Machine-learning estimates, not calculations

Within ML-r2SCAN+rVV10, CuAu3 (111) [Pm-3m] on top of Al (110) [Fm-3m] is found to have a work of separation of 2.52 J/m².
Mg (0001) [P63/mmc] on top of ZnGeO3 (0001) [R-3] was studied in ML-r2SCAN+rVV10 (remark: this method failed a lab check: work of separation), where its work of separation equals 1.11 J/m².
ZnSiAs2 (110) [I-42d] on top of Cu2HgGeS4 (110) [I-42m] was studied in ML-r2SCAN+rVV10, where its work of separation equals 0.94 J/m².
Within ML-r2SCAN+rVV10, YP (100) [Fm-3m] on top of LaRhO3 (001) [Pnma] (remark: this method failed a lab check: work of separation) is found to have a work of separation of 1.61 J/m².
I4/mmm La2BiO2(101) on Pm-3m CoAl(100) was studied in ML-r2SCAN+rVV10, where its work of separation equals 2.68 J/m².
Within ML-r2SCAN+rVV10, Nb (111) [Im-3m] on top of TaIr3 (111) [Pm-3m] is found to have a work of separation of 4.5 J/m².
Within ML-r2SCAN+rVV10, PrHg (100) [Pm-3m] on top of NbB2 (0001) [P6/mmm] is found to have a work of separation of 3.82 J/m².
Within ML-r2SCAN+rVV10, CaAg (010) [Cmcm] on top of Rh2P (111) [Fm-3m] is found to have a work of separation of 2.1 J/m².
Within ML-r2SCAN+rVV10, I4/mmm TiAl3(101) on R-3m RbLuSe2(0001) (remark: this method failed a lab check: work of separation) is found to have a work of separation of 0.42 J/m².
Ir(111) on V2C(110) (ζ-Fe2N structure) was studied in ML-r2SCAN+rVV10 (remark: this method has passed no lab check, and failed one on pairs that react), where its work of separation equals 5.31 J/m².
Pmmn Cu3Al(100) on Pa-3 PdSb2(111) was studied in ML-r2SCAN+rVV10, where its work of separation equals 2.33 J/m².
MgTe2 (100) [Pa-3] on top of CaMoO4 (112) [I41/a] was studied in ML-r2SCAN+rVV10, where its work of separation equals 0.6 J/m².
Within ML-r2SCAN+rVV10, Fm-3m Pd(110) on Fm-3m NbN(100) is found to have a work of separation of 2.79 J/m².
Within ML-r2SCAN+rVV10, Pnma InSbS3(001) on P-6m2 GaSe(0001) is found to have a work of separation of 0.2 J/m².
Pt2Si3 (10-10) [P63/mmc] on top of SmSF (001) [P4/nmm] was studied in ML-r2SCAN+rVV10 (remark: this method failed a lab check: work of separation), where its work of separation equals 0.99 J/m².
HfRu (100) [Pm-3m] on top of ThNiSn (110) [F-43m] was studied in ML-r2SCAN+rVV10 (remark: this method failed a lab check: work of separation), where its work of separation equals 3.81 J/m².
Within ML-r2SCAN+rVV10, Fm-3m Pd(110) on Pm-3m NdZn(110) is found to have a work of separation of 3.89 J/m².
Within ML-r2SCAN+rVV10, NiSi2 (110) [Fm-3m] on top of Cu3TaS4 (110) [P-43m] (remark: this method failed a lab check: work of separation) is found to have a work of separation of 1.03 J/m².
Within ML-r2SCAN+rVV10, BaNbO3 (110) [Pm-3m] on top of Sr2NBr (0001) [R-3m] (remark: this method failed a lab check: work of separation) is found to have a work of separation of 0.63 J/m².
Al (100) [Fm-3m] on top of LaCuOS (101) [P4/nmm] was studied in ML-r2SCAN+rVV10 (remark: this method failed a lab check: work of separation), where its work of separation equals 1.09 J/m².
Within ML-r2SCAN+rVV10, TiH2 (101) [I4/mmm] on top of Pt (110) [Fm-3m] is found to have a work of separation of 4.14 J/m².
Within ML-r2SCAN+rVV10, SrTiO3 (110) [Pm-3m] on top of Si3Ge (112) [P-4m2] [diamond structure (110)] is found to have a work of separation of 1.92 J/m².
ScNi2 (100) [Fd-3m] on top of Ca2Sn (100) [Pnma] was studied in ML-r2SCAN+rVV10 (remark: this method failed a lab check: work of separation), where its work of separation equals 2.01 J/m².
Im-3m Nb(110) on R-3m CuInO2(01-12) was studied in ML-r2SCAN+rVV10 (remark: this method failed a lab check: work of separation), where its work of separation equals 2.61 J/m².
Within ML-r2SCAN+rVV10, Pnma NiSi(011) on C2/m GaTe(20-1) (remark: this method failed a lab check: work of separation) is found to have a work of separation of 0.4 J/m².
ZrTe3 (001) [P21/m] on top of Co (100) [Fm-3m] was studied in ML-r2SCAN+rVV10, where its work of separation equals 1.45 J/m².
Within ML-r2SCAN+rVV10, ZrRu (110) [Pm-3m] on top of GdGaO3 (100) [Pnma] (remark: this method failed a lab check: work of separation) is found to have a work of separation of 2.36 J/m².
Within ML-r2SCAN+rVV10, the Ba (110)/IrO2 (101) interface (remark: this method has passed no lab check, and failed one on pairs that react) is found to have a work of separation of 3.14 J/m².
Mg (10-10) [P63/mmc] on top of MgSiAs2 (100) [I-42d] was studied in ML-r2SCAN+rVV10 (remark: this method failed a lab check: work of separation), where its work of separation equals 1.44 J/m².
the Co (0001)/Mo2N (101) interface was studied in ML-r2SCAN+rVV10 (remark: this method has passed no lab check, and failed one on pairs that react), where its work of separation equals 3.63 J/m².
Ti3Ge (101) [I-4] on top of Ru (10-11) [P63/mmc] was studied in ML-r2SCAN+rVV10, where its work of separation equals 5.11 J/m².
Within ML-r2SCAN+rVV10, I-42d AgAlTe2(101) on P3221 CaIr2P2(10-10) is found to have a work of separation of 1.14 J/m².